{"compound": "amorphous SiHfZrOxNy (Si:Hf:Zr = 59:36:5, O:N = 68:32)", "method": "ML-DFT (r2SCAN)", "remark": "a learned potential made the glass", "dielectric constant κ (static)": 10.9}
{"compound": "amorphous Zn0.51In0.35Al0.14O1.245", "method": "ML-DFT (r2SCAN)", "remark": "a learned potential made the glass", "dielectric constant κ (static)": 13.4}
{"compound": "amorphous Se42Si19Te39", "method": "ML-DFT (r2SCAN)", "remark": "a learned potential made the glass", "dielectric constant κ (static)": 12.2}
{"compound": "HfO2-Ta2O5-Al2O3-ZrO2 glass (16.4 mol% Ta2O5, 7.3 mol% ZrO2 and 4.8 mol% Al2O3, balance HfO2)", "method": "ML-DFT (r2SCAN)", "remark": "a learned potential made the glass", "dielectric constant κ (static)": 18.5}
{"compound": "amorphous MgSiOxNy (Mg:Si = 52:48, O:N = 48:52)", "method": "ML-DFT (r2SCAN)", "remark": "a learned potential made the glass", "dielectric constant κ (static)": 9.5}
{"compound": "amorphous Si65Te4Zr31", "method": "ML-DFT (r2SCAN)", "remark": "a learned potential made the glass", "dielectric constant κ (static)": 18.8}
{"compound": "amorphous Ge54In46", "method": "ML-DFT (r2SCAN)", "remark": "a learned potential made the glass", "dielectric constant κ (static)": 26.3}
{"compound": "amorphous Zn71Hf21Sn8 oxide", "method": "ML-DFT (r2SCAN)", "remark": "a learned potential made the glass", "dielectric constant κ (static)": 15.2}
{"compound": "amorphous BMgOxNy (B:Mg = 56:44, O:N = 70:30)", "method": "ML-DFT (r2SCAN)", "remark": "a learned potential made the glass", "dielectric constant κ (static)": 7.34}
{"compound": "amorphous Mg0.57La0.37Al0.06O1.215", "method": "ML-DFT (r2SCAN)", "remark": "a learned potential made the glass", "dielectric constant κ (static)": 17.3}
{"compound": "amorphous Si97Ti3 oxide", "method": "ML-DFT (r2SCAN)", "remark": "a learned potential made the glass", "dielectric constant κ (static)": 3.82}
{"compound": "amorphous Zn76Ge24 oxide", "method": "ML-DFT (r2SCAN)", "remark": "a learned potential made the glass", "dielectric constant κ (static)": 11.5}
{"compound": "amorphous Ni oxynitride with 43% N", "method": "ML-DFT (r2SCAN)", "remark": "a learned potential made the glass", "dielectric constant κ (static)": 15.0}
{"compound": "amorphous Si0.66Zn0.16P0.12Hf0.06O1.9", "method": "ML-DFT (r2SCAN)", "remark": "a learned potential made the glass", "dielectric constant κ (static)": 5.16}
{"compound": "amorphous Al0.68La0.22Sc0.1O1.5", "method": "ML-DFT (r2SCAN)", "remark": "a learned potential made the glass", "dielectric constant κ (static)": 13.3}
{"compound": "amorphous Ti0.58Ge0.31Al0.11O1.945", "method": "ML-DFT (r2SCAN)", "remark": "a learned potential made the glass", "dielectric constant κ (static)": 16.1}
{"compound": "amorphous AlHfOxNy (Al:Hf = 73:27, O:N = 63:37)", "method": "ML-DFT (r2SCAN)", "remark": "a learned potential made the glass", "dielectric constant κ (static)": 12.9}
{"compound": "amorphous Mg0.53Ta0.42Zr0.05O1.68", "method": "ML-DFT (r2SCAN)", "remark": "a learned potential made the glass", "dielectric constant κ (static)": 15.6}
{"compound": "amorphous SiLuHfAlOxNy (Si:Lu:Hf:Al = 53:32:10:5, O:N = 68:32)", "method": "ML-DFT (r2SCAN)", "remark": "a learned potential made the glass", "dielectric constant κ (static)": 10.8}
{"compound": "amorphous HfAlOxNy (Hf:Al = 84:16, O:N = 25:75)", "method": "ML-DFT (r2SCAN)", "remark": "a learned potential made the glass", "dielectric constant κ (static)": 24.0}
{"compound": "amorphous In0.7Sn0.2W0.1O1.75", "method": "ML-DFT (r2SCAN)", "remark": "a learned potential made the glass", "dielectric constant κ (static)": 16.6}
{"compound": "amorphous GaSiOxNy (Ga:Si = 70:30, O:N = 84:16)", "method": "ML-DFT (r2SCAN)", "remark": "a learned potential made the glass", "dielectric constant κ (static)": 9.4}
{"compound": "amorphous Te59W41 oxide", "method": "ML-DFT (r2SCAN)", "remark": "a learned potential made the glass", "dielectric constant κ (static)": 22.2}
{"compound": "amorphous Si–N–H (58 at.% Si, 28 at.% N and 14 at.% H, 2.368 g/cm3)", "method": "ML-DFT (r2SCAN)", "remark": "a learned potential made the glass", "dielectric constant κ (static)": 11.5}